Estimated by a model fitted to DFT

Compound & Space group & Case & Theory & Remark & Result \\
\hline
diamond & - & Fe at an interstitial site directly beside the Nb-on-C substitution & ML-estimated HSE06 & shallow levels aren't counted & thermodynamic +3/+2 level above the valence band 0.14 eV \\
4H-SiC & - & Be substituting for Si immediately neighbouring Mg occupying one C site & ML-HSE06 & shallow levels aren't counted & thermodynamic -2/-3 level above the valence band 2.92 eV \\
Hf0.5Zr0.5O2 in hafnia's polar orthorhombic form, with Hf and Zr in alternate (001) planes & - & single Zn atom replacing Zr as a nearest neighbour of a vacant O site & ML-estimated HSE06 & shallow levels aren't counted & transition level above valence band (0/-2) 4.18 eV \\
alpha-quartz SiO2 & - & Mg on the Si sublattice adjacent to one Re atom in place of a host Si atom & ML-HSE06 & shallow levels aren't counted & location of ε(+1/0) above the valence band edge 2.1 eV \\
wurtzite AlN & - & Li_Al-Mn_Al pair & ML-HSE06 & shallow levels aren't counted & +2/+1 level relative to the VBM 0.15 eV \\
baddeleyite-type HfO2 & - & As on O's site next to N on O's site & ML-predicted HSE06 & shallow levels aren't counted & transition level above valence band (0/-2) 3.16 eV \\
wurtzite GaN & P63mc & Cu interstitial next to interstitial F & ML-estimated HSE06 & shallow levels aren't counted & location of ε(+2/+1) above the valence band edge 0.11 eV \\
θ-Al2O3 & C2/m & single Lu atom replacing Al adjacent to the F_i defect & ML-HSE06 & shallow levels aren't counted & ε(+1/0) above the valence band maximum 0.56 eV \\
rutile SnO2 & - & nearest-neighbour configuration of a single Cu interstitial and Ba on the Sn sublattice & estimated HSE06 & shallow levels aren't counted & thermodynamic charge transition level (0/-1) from the valence band 2.38 eV \\
anatase TiO2 & - & Lu on Ti's site next to interstitial O & estimated HSE06 & shallow levels aren't counted & -1/-3 level relative to the VBM 2.87 eV \\
CuAu-I ordered InGaAs2 & P-4m2 & W at an In site next to a F_i interstitial, an ordered alloy & ML-estimated HSE06 & shallow levels aren't counted & transition level for +1/0 relative to the VBM 0.47 eV \\
c-Si & - & Co atom at an interstitial site beside a Cl interstitial & ML-predicted HSE06 & shallow levels aren't counted & location of ε(+2/+1) above the valence band edge 0.57 eV \\
MgO & Fm-3m & vacancy left by a missing O atom as a nearest neighbour of Mn at an interstitial site & estimated HSE06 & shallow levels aren't counted & transition level above valence band (0/-1) 6.06 eV \\
hexagonal La2O3 & - & Ca substituting for La next to N on the O site & ML-predicted HSE06 & shallow levels aren't counted & thermodynamic +3/+2 level above the valence band 1.92 eV \\
bixbyite In2O3 & - & nearest-neighbor pair of silicon replacing an indium atom and beryllium in place of one indium atom & ML-estimated HSE06 & shallow levels aren't counted & ε(+1/0) above the valence band maximum 1.22 eV \\
zinc-blende SiGe & F-43m & interstitial H beside H substituting for Ge, an ordered alloy & surrogate HSE06 & shallow levels aren't counted & transition level above valence band (0/-2) 0.79 eV \\
zinc-blende GaAs & F-43m & Fe_i-Li_i pair & ML-HSE06 & shallow levels aren't counted & location of ε(+2/+1) above the valence band edge 0.42 eV \\
zircon-type HfSiO4 & - & Sn on the Si sublattice in the first coordination shell of the Ta_Hf substitutional defect & ML-predicted HSE06 & shallow levels aren't counted & +1/0 thermodynamic level (from VBM) 4.79 eV \\
wurtzite BeO & - & substitutional Cl on the O sublattice next to Li substituting for Be & ML-HSE06 & shallow levels aren't counted & position of the +1/0 level above the VBM 1.06 eV \\
zinc-blende GaP & - & C_i-C_i complex & ML-estimated HSE06 & shallow levels aren't counted & energy of the +2/+1 transition above the valence band top 0.04 eV \\
zinc-blende CdTe & - & Si on Cd's site next to interstitial Cu & surrogate HSE06 & shallow levels aren't counted & +3/+1 ionization level above the VBM 0.82 eV \\
monoclinic ZrO2 & - & Mn_Zr substitution next to niobium substituting for zirconium & estimated HSE06 & shallow levels aren't counted & position of the +1/0 level above the VBM 1.75 eV \\
2H-WS2 & P63/mmc & first-neighbour pair formed by the H_i defect and a single Li atom replacing W & ML-estimated HSE06 & shallow levels aren't counted & thermodynamic charge transition level (0/-1) from the valence band 0.3 eV \\
rutile GeO2 & P42/mnm & Ag_Ge-F_i complex & ML-HSE06 & shallow levels aren't counted & thermodynamic charge transition level (+1/0) from the valence band 0.25 eV \\
β-Ga2O3 & C2/m & substitutional sulfur on the oxygen sublattice next to a fluorine atom at an interstitial site & ML-HSE06 & shallow levels aren't counted & thermodynamic charge transition level (+4/+3) from the valence band 0.64 eV \\
germanium & - & single P atom replacing Ge directly beside interstitial Li & estimated HSE06 & shallow levels aren't counted & (+2/0) level measured from the valence band maximum 0.55 eV \\
c-BN & - & Ca_B-Mg_B complex & ML-HSE06 & shallow levels aren't counted & -1/-2 charge-state transition energy above the VBM 2.51 eV \\
zinc-blende ZnSe & - & nearest-neighbour pair of Y at a site normally held by Zn and the Li_i defect & ML-predicted HSE06 & shallow levels aren't counted & E(+2/+1) − E_VBM 2.41 eV \\